# Values estimated by a neural network for materials that may not exist

Compound & Space group & Case & Functional & Remark & Result \\
\hline
Cs2TeBr6(100) [Fm-3m] on La2Zr2O7(110) [Fd-3m] & - & - & ML-r²SCAN+rVV10 with HSE06 band edges & - & barrier height for holes going from Cs2TeBr6 to La2Zr2O7 0.7 eV \\
Sb(0001)/1L-PbI2 junction & - & - & ML-r²SCAN+rVV10 with HSE06 band edges & this method failed a lab check & electron injection barrier 0.1 eV \\
InLaPt4 & #160 & - & ML-r2SCAN & - & modulus of rigidity (G) 53 GPa \\
Ba3Tc gate electrode on ZrO2 & - & - & ML-r2SCAN & a learned potential made the glass & unrelaxed W_sep 2.9 J/m^2 \\
Al4CN4Si & #160 & vacancy-mediated Si self-diffusion, ion charge: 2, path: the easiest & ML-r²SCAN on a learned potential's paths & - & migration energy barrier 3.2 eV \\
BaSnF6(01-12) [R-3] on a MgF2(110) [P4_2/mnm] substrate, fit 3 & - & - & ML-r²SCAN+rVV10 & this method failed a lab check & interface separation energy 0.7 J/m^2 \\
amorphous titanium-antimony-tellurium (23 at.% Ti, 23 at.% Sb and 54 at.% Te) & - & - & ML-r2SCAN & a learned potential made the glass & total dielectric constant (electronic + ionic) 31 \\
Hf25P2Sb3Sr15 & #12 & - & ML-r2SCAN & - & modulus of rigidity (G) 25 GPa \\